Estimated by a model fitted to DFT

| compound | symmetry | case | theory | remark | result |
|---|---|---|---|---|---|
| ZnTe (zinc telluride) | - | titanium–germanium complex (Ti_Zn–Ge_Zn) | ML-estimated HSE | shallow levels aren't counted | transition level above valence band (0/-1) 2.2 eV |
| quartz (silica) | P3221 | vacancy–nitrogen complex (V_Si–N_O) | ML-estimated HSE | shallow levels aren't counted | transition level above valence band (-3/-5) 7.15 eV |